Machine-learning estimates, not calculations

Formula	Space group	Case	Theory	Remark	Result
4H-SiC	-	first-neighbour pair formed by a single Sn atom replacing Si and the S-on-Si substitution	ML-estimated HSE06	-	binding energy with pair and constituents neutral 0.16 eV
zinc-blende GaAs	-	nearest-neighbor pair of Sr substituting for Ga and Se on the As site	ML-estimated HSE06	-	pair binding energy at total charge 0 0.69 eV
Sc2O3	-	substitutional Ta on the Sc sublattice diffusing with a Sc vacancy with charge -3, bixbyite	ML-r2SCAN	-	migration enthalpy 3.19 eV
wurtzite GaN	-	1NN complex of interstitial Ga with O occupying one N site	surrogate HSE06	-	binding energy of the +2 complex -0.3 eV
α-quartz SiO2	-	Li_Si-Cu_i complex	ML-HSE06	shallow levels aren't counted	ε(-1/-2) referenced to the valence band edge 4.37 eV
α-Al2O3	R-3c	K_i defect in the first coordination shell of interstitial Be	ML-predicted HSE06	-	binding energy (positive if they attract) (Be_i(+2) + K_i(+1) → Be_i–K_i(+3)) -0.57 eV
zinc-blende ZnSe	F-43m	complex of C replacing a Se atom and P substituting for Zn	ML-HSE06	-	binding energy with the Fermi level at the conduction band's bottom 0.24 eV
c-Si	-	S_Si-Ni_i complex	ML-predicted HSE06	-	binding energy of the neutral pair 0.43 eV